Calculated results with some random noise added

With approximate HSE06, we obtain for the 1NN complex of a single Si atom replacing Al with an empty N lattice site in wurtzite AlN (remark: Si_Al–v_N(-4) may not be converged) a -3/-4 level relative to the VBM of 5.98 eV.
Calculations on the Ca_Ga-V_O pair in β-Ga2O3 (C2/m) with approximate HSE06 yield a ε(+3/+2) above the valence band maximum of 0.2 eV.
With approximate HSE06, we obtain for an O atom at an interstitial site beside interstitial H in ferroelectric orthorhombic HfO2 a +2/+1 level, VBM-referenced of 0.43 eV.
Calculations on the B_C-C_i complex in 4H-SiC with approximate HSE06 (remark: B_C–C_i(+3) has rearranged away from the named sites; B_C–C_i(+2) has rearranged away from the named sites) yield a +3/+2 level, VBM-referenced of 0.25 eV.
With approximate HSE06, we obtain for Ga on Zn's site next to interstitial H in InGaZnO4 (P2/m) (an ordered alloy) (remark: at or just beyond a band edge in HSE06) a ε(+2/0) − E_V of 3.01 eV.
With approximate HSE06, we obtain for an Ag atom occupying a Zn site paired with F in place of one O atom in wurtzite ZnO (P63mc) a thermodynamic charge transition level (+1/0) from the valence band of 0.7 eV.
Calculations on substitutional F on the O sublattice beside a F atom occupying an O site in rutile TiO2 with approximate HSE06 (remark: sensitive to the host's soft mode) yield a transition level above valence band (+2/0) of 2.69 eV.
Calculations on a single B atom replacing C as a nearest neighbour of a single Be atom replacing C in cubic diamond (C) with approximate HSE06 yield a 0/-1 ionization level above the VBM of 0.5 eV.
Calculations on the first-neighbour pair formed by the Mg-on-Ga substitution and O occupying one As site in zinc-blende GaAs with approximate HSE06 yield a 0/-1 ionization level above the VBM of 1.19 eV.
Calculations on the Ti-on-Mg substitution adjacent to a single Sc atom replacing Mg in rock-salt MgO with approximate HSE06 yield a ε(+2/+1) referenced to the valence band edge of 4.01 eV.
With approximate HSE06, we obtain for the Ga_Si-K_i complex in α-quartz SiO2 (remark: the host may rearrange around Ga_Si–K_i(-2); some electrons of Ga_Si–K_i(-2) may be the host's own) a 0/-2 thermodynamic level (from VBM) of 6.67 eV.
With approximate HSE06, we obtain for one Se atom in place of a host P atom in the first coordination shell of substitutional O on the P site in zinc-blende InP (remark: the host may rearrange around O_P–Se_P(0)) a position of the +2/0 level above the VBM of 1.16 eV.